- Cs₂AgMg₂F₇ (space group I4/mmm, no. 139): ML-r2SCAN hole mass 10.9 m_e
- Fe₂CoNi₂H₁₀F₂ (space group C2/c, no. 15): ML-r2SCAN+U hole mass 8.5 m_e
- Sc₃AsSe₆ (space group C2/c, no. 15): ML-r2SCAN+rVV10 hole mass 0.84 m_e
- Sr₂La₃Si₃O₁₂F (space group P6₃/m, no. 176): ML-r2SCAN hole mass 5.4 m_e